ML estimates

With ML-r2SCAN+rVV10 with HSE06 band edges, we obtain for P212121 As2O5(110) on P-3m1 SrMg2Sb2(0001) a valence offset (film less substrate) of -3.4 eV.

With an ML model of a learned potential, we obtain for amorphous Si51Y44Al5 oxide a density of 3.7 g/cm³.

Calculations on a fluorite CaF$_2$(111)/rhombohedral Ba$_3$Nb$_2$O$_8$(01$\bar{1}$2) junction with ML-r2SCAN+rVV10 (remark: this method failed a lab check) yield a work of separation of 0.8 J/m².

Calculations on amorphous AlZrON (27.4 at.% Al, 15.4 at.% Zr, 27.4 at.% O and 29.7 at.% N) with ML-r2SCAN+rVV10 (remark: a learned potential made the glass) yield a Young's modulus of 167 GPa.